Estimates from a network trained on simulations for real and hypothetical materials:

Compound, Space group, Case, Method, Ionization potential [eV]
(111)-oriented cubic nickel rhodite surface, -, from the bulk band edges, ML-r2SCAN, 4.33
barium tungsten oxide Ba2WO5, C2/c, "(001) facet, from the bulk band edges", ML-HSE06, 4.55
strontium bismuth oxide Sr2Bi2O5, P21/c, "(211) facet, from the bulk band edges", ML-HSE06, 4.91
(100)-oriented HgZr3Mg3As2O15 surface, Cmcm, from the bulk band edges, ML-r2SCAN, 6.73
(10-1)-oriented K2CdAsS4H surface, P-1, from the bulk band edges, ML-r2SCAN+rVV10, 4.95
(101)-oriented SrGe2O4 surface, P-1, from the bulk band edges, ML-HSE06, 5.90
(01-12)-oriented ordered Al0.5Ga0.5BiAs2 surface, R-3, from the bulk band edges, ML-r2SCAN, 4.63
magnesium tantalum oxide Mg3Ta2O8, Cmce, "(110) facet, from the bulk band edges", ML-r2SCAN, 8.05